Estimated by a model fitted to DFT

surrogate r2SCAN+rVV10 run on Y2BiO2 (001) (I4/mmm)/CaSnO3 (0001) (R-3) interface (remark: this method failed a lab check: work of separation) finished: work of separation = 1.92 J/m²
surrogate r2SCAN+rVV10 run on ZrTe5 (010) (Cmcm)/La4O4Se3 (100) (Amm2) interface (remark: this method failed a lab check: work of separation) finished: work of separation = 0.48 J/m²